1. non-crystalline Si$_{10}$As$_{46}$S$_{44}$ (at.%): ML-r2SCAN+rVV10 (remark: a learned potential made the glass) Young's modulus 16.5 GPa
2. a-Co$_{69}$Fe$_{8}$B$_{23}$ (at.%): ML-DFT-r2SCAN (remark: a learned potential made the glass; the modulus is about 15% above a fully relaxed glass's) Young's modulus 187 GPa
3. amorphous Ta80Fe20 oxynitride with 30% N: ML-r2SCAN+rVV10 (remark: a learned potential made the glass) Young's modulus 123 GPa
4. non-crystalline (SnO$_{2}$)$_{0.675}$(P$_{2}$O$_{5}$)$_{0.272}$(Al$_{2}$O$_{3}$)$_{0.053}$: ML-r2SCAN+rVV10 (remark: a learned potential made the glass) Young's modulus 79 GPa
5. amorphous Ca51Al49 oxide: ML-r2SCAN+rVV10 (remark: a learned potential made the glass) Young's modulus 89 GPa
6. a-Fe$_{83}$Ta$_{8}$B$_{9}$ (at.%): ML-DFT-r2SCAN (remark: a learned potential made the glass; the modulus is about 15% above a fully relaxed glass's) Young's modulus 153 GPa
7. non-crystalline TiO$_{2}$–Ta$_{2}$O$_{5}$ (88.9 mol% TiO$_{2}$, 11.1 mol% Ta$_{2}$O$_{5}$): ML-r2SCAN+rVV10 (remark: a learned potential made the glass) Young's modulus 115 GPa
8. non-crystalline Si$_{0.81}$B$_{0.19}$O$_{0.57}$N$_{0.89}$: ML-r2SCAN+rVV10 (remark: a learned potential made the glass) Young's modulus 170 GPa
9. non-crystalline Zr$_{0.81}$Nb$_{0.19}$O$_{0.52}$N$_{1.05}$: ML-r2SCAN+rVV10 (remark: a learned potential made the glass) Young's modulus 152 GPa
10. non-crystalline (Ta$_{2}$O$_{5}$)$_{0.439}$(GeO$_{2}$)$_{0.259}$(TiO$_{2}$)$_{0.187}$(HfO$_{2}$)$_{0.115}$: ML-r2SCAN+rVV10 (remark: a learned potential made the glass) Young's modulus 90 GPa
11. non-crystalline Si$_{0.81}$Ca$_{0.19}$O$_{0.29}$N$_{1.02}$: ML-r2SCAN+rVV10 (remark: a learned potential made the glass) Young's modulus 172 GPa
12. non-crystalline (ZnO)$_{0.443}$(Ga$_{2}$O$_{3}$)$_{0.198}$(SiO$_{2}$)$_{0.359}$: ML-r2SCAN+rVV10 (remark: a learned potential made the glass) Young's modulus 84 GPa